Q: What does ML-r2SCAN+rVV10 give for C8H11ClOPtS (P-1, triclinic)?
A: The effective mass of electrons is 5 m_e.

Task: estimate the ML-G0W0 with spin-orbit coupling result for Pt4Ti3S14 (R-3).
Answer: predicted VBM–CBM gap 1.1 eV

Q: What does ML-r2SCAN+rVV10 with HSE06 band edges give for the ScRh3(100) (Pm-3m)/CuBS2(101) (I-42d) interface (remark: this method failed a lab check)?
A: The barrier height ΦBn is 1.5 eV.

Q: What does ML-r2SCAN with HSE06's shift give for amorphous Si87B13 oxynitride with 6% N (remark: a learned potential made the glass; this method failed a lab check)?
A: The predicted Tauc bandgap Eg is 7.1 eV.

Task: estimate the ML-r²SCAN result for amorphous Hf0.86Nb0.14O2.07 (remark: a learned potential made the glass).
Answer: static dielectric constant ε0 20

Task: estimate the ML-HSE06 result for a S-for-P substitution (S_P) in SrSi7P10 (P1, triclinic) (remark: further charges may be stable).
Answer: E(+1/0) - E_VBM 1.3 eV

Q: What does ML-r2SCAN+rVV10 give for CsSe2 (I4/mcm, tetragonal)?
A: The formation energy from the elements is -0.8 eV/atom.

Q: What does ML-r2SCAN+rVV10 give for a (010) slab of LiCuSiS3 (Cc, monoclinic)?
A: The IP is 5.2 eV.